# A fitted model's guesses for possibly hypothetical materials

| formula | symmetry | functional | V/N [Å³/atom] |
|---|---|---|---|
| trigonal SrP$_2$Pd$_2$Rh | P31m | ML-r2SCAN | 18.1 |